Estimated by a model fitted to DFT

Crystal & Symmetry & Case & Method & Remark & Result \\
\hline
sapphire (Al₂O₃) & - & Li(Al)-Zn(Al) complex & ML-estimated HSE06 hybrid DFT & shallow levels aren't counted & charge-state transition level (+1/0) referenced to the VBM 0.69 eV \\
monoclinic ZnGaInO₄ & P2/m & N(O)-Y(In) complex, alloy with ordered site occupancy & surrogate HSE06 hybrid DFT & shallow levels aren't counted & charge-state transition level (0/-1) referenced to the VBM 2.09 eV \\